# Machine-learning estimates for real and hypothetical materials (not first-principles results)

compound & symmetry & theory & valence-band spin splitting Δv [meV] \\
\hline
AgTl2InF6 & Fm-3m & ML-r2SCAN + spin-orbit coupling & 0.0 \\
Li2GeO3 & C2/c & ML-r2SCAN + spin-orbit coupling & 0.0 \\